Estimated by a model fitted to DFT

Pbcn Mo2C(010) on Pm-3m CoGa(110) / ML-r²SCAN+rVV10 / work of separation 3.7 J/m²
ZrPtGe (100) [Pnma]/Bi2O3 (10-1) [P21/c] / ML-r²SCAN+rVV10 (remark: this method failed a lab check: work of separation) / work of separation 3.3 J/m²